## tetragonal Ti4Cu3Si in I4/mmm, (100) face
ML-RPBE results
E_ads of OH (RPBE): -1.97 eV

## hexagonal WRe6Pt in P-6m2, (11-22) face
an ML model of the study of adsorption in HSE06 (starting from r2SCAN's structures) results
E_ads of CO (HSE06): -2.31 eV

## orthorhombic Au3Sb in Cmcm, (130) face
ML-RPBE results
ΔE_H (RPBE): 0.30 eV

## orthorhombic La4GaN2 in Cmcm, (110) face
ML-RPBE results
E_ads of H2O (RPBE): -0.71 eV

## tetragonal Ba2Zn4Mn2As2Te5 in I-4m2, (310) face
ML-RPBE results
ΔE_H (RPBE): 0.32 eV

## monoclinic GdMoO5 in P2_1/c, (010) face
an ML model of the study of adsorption in HSE06 (starting from r2SCAN's structures) results
E_ads of OH (HSE06): 1.94 eV

## orthorhombic LaAuSe2 in Pbcm, (100) face
ML-RPBE results
E_ads of OH (RPBE): 0.31 eV

## monoclinic Sc3CSe2 in C2/m, (101) face
ML-RPBE results
ΔE_H (RPBE): -0.32 eV

## tetragonal Mg2TeSe in P-4m2, (112) face
an ML model of the study of adsorption in HSE06 (starting from r2SCAN's structures) results
E_ads of CO (HSE06): -0.41 eV

## hexagonal Zr5Pb3Bi in P6_3/mcm, (0001) face
ML-RPBE results
E_ads of CO (RPBE): -2.41 eV

## hexagonal Er5Si in P-62m, (0001) face
ML-RPBE results
ΔE_C (RPBE): 0.93 eV

## TiZn4 in Im-3m, (110) surface
ML-RPBE results
ΔE_Cl (RPBE): -1.66 eV